# Values estimated by a neural network for known or invented materials

## CdGaPS [R3m]
ML-r2SCAN+rVV10 and r2SCAN results
largest squared electromechanical coupling coefficient for thickness vibration: 0.24 %